Surrogate-model predictions

1. HfZrO4 [Pc], substitutional Fe on the Hf site and F at a site normally held by O side by side, an ordered alloy: estimated HSE06 (remark: shallow levels aren't counted) thermodynamic -1/-3 level above the valence band 5.22 eV
2. TiO2, H_i(-1), rutile: ML-estimated HSE06 kinetic barrier to long-range diffusion 0.85 eV
3. wurtzite ZnO, Cd on Zn's site next to interstitial N: ML-estimated HSE06 binding energy (attraction positive) for Cd_Zn(0) + N_i(-1) → Cd_Zn–N_i(-1) 0.12 eV
4. α-quartz SiO2, vacancy on the Si sublattice in the first coordination shell of the Cr interstitial: estimated HSE06 complex binding energy for total charge -3 4.53 eV
5. bixbyite In2O3 [Ia-3], Ag substituting for In with substitutional Ti on the In site as its nearest neighbour: surrogate HSE06 reaction energy gain for Ag_In(-2) + Ti_In(+1) → Ag_In–Ti_In(-1) 0.97 eV
6. α-quartz GeO2 [P3121], substitutional Cu on the Ge site paired with S occupying one O site at nearest-neighbour distance: ML-HSE06 (remark: shallow levels aren't counted) -2/-3 charge-state transition energy above the VBM 4.56 eV
7. ferroelectric orthorhombic HfO2, nearest-neighbor pair of a F interstitial and Y at a Hf site: ML-estimated HSE06 (remark: shallow levels aren't counted) +1/0 level, VBM-referenced 0.66 eV
8. α-GaN, O_N-Re_Ga pair: ML-predicted HSE06 (remark: shallow levels aren't counted) ε(+2/+1) above the valence band maximum 1.77 eV